{"formula": "amorphous Sb45Sr39Y16 oxynitride with 21% N", "xc": "ML-r2SCAN", "remark": "a learned potential made the glass", "form. energy [eV/atom]": -2.18}
{"formula": "Sc₂Zr₂Mn₂La₅ (010) surface", "sg": "P2/m", "xc": "ML-r2SCAN", "WF [eV]": 3.04}
{"formula": "Sc6MoBi2", "sg": "P-62m", "xc": "ML-r2SCAN", "modulus of elasticity in shear [GPa]": 42.0}
{"formula": "C₈H₁₀BaN₂O₇ (110) surface", "sg": "C2/c", "case": "from the bulk band edges", "xc": "ML-HSE06", "IP [eV]": 6.69}
{"formula": "InCrSe₃", "sg": "P2₁/m", "xc": "ML-r2SCAN+rVV10", "modulus of elasticity in shear [GPa]": 20.6}
{"formula": "LaScO₃–La₀.₅Bi₀.₅ScO₃ heterointerface, coherently strained to (001)-oriented CaZrO₃", "xc": "an ML model of a dielectric-dependent hybrid with spin–orbit coupling", "remark": "this method failed a lab check", "conduction-band edge of the second layer above that of the first layer [eV]": -1.62}
{"formula": "Pm-3m YB6(110) on Pnnm FeAs2(101)", "xc": "ML-r2SCAN+rVV10 with HSE06 band edges", "remark": "this method failed a lab check", "ΦBn [eV]": 0.72}
{"formula": "Sc₄GeS₃", "sg": "I4/mmm", "xc": "ML-r2SCAN", "B0 [GPa]": 97}
{"formula": "Ca₂OTe", "sg": "I4̄2d", "case": "oxygen vacancy (V_O) diffusion, ion charge: -2, path: the easiest", "xc": "ML-HSE06 on a learned potential's paths", "diffusion energy barrier [eV]": 1.26}
{"formula": "PbHfO₃ (110) surface", "sg": "P4mm", "case": "from the bulk band edges", "xc": "ML-HSE06", "IP [eV]": 6.13}
{"formula": "Ir(001) on BP(110)", "xc": "ML-r2SCAN+rVV10", "remark": "this method failed a lab check", "W_sep [J m-2]": 4.05}
{"formula": "InGe₃N₅", "sg": "P2₁/c", "xc": "ML-r2SCAN", "modulus of elasticity in shear [GPa]": 70}
{"formula": "Ca₈PoS₇", "sg": "R3̄m", "case": "nitrogen substitutional on sulfur (N_S)", "xc": "ML-HSE06", "remark": "further charges may be stable", "acceptor level (0/1−) above Ev [eV]": 0.17}
{"formula": "Na3K5Br8", "sg": "R-3m", "xc": "ML-r2SCAN+rVV10", "mh* [m_e]": 2.96}
{"formula": "YTc3S3", "sg": "Pbcm", "xc": "ML-r2SCAN+rVV10", "predicted energy gap [eV]": 0.00}
{"formula": "Ge–Ge heterointerface, coherently strained to (110)-oriented Si", "xc": "ML-HSE06 with spin–orbit coupling", "remark": "this method failed a lab check", "conduction-band edge of the second layer above that of the first layer [eV]": 0.00}